These calculated values have been blurred a little, so none is exact

Calculations on the first-neighbour pair formed by an extra Cu atom between lattice sites and one Sc atom in place of a host Hf atom in monoclinic HfO2 with approximate HSE06 yield a binding energy (positive if they attract) (between neutral defects) of 5.1 eV.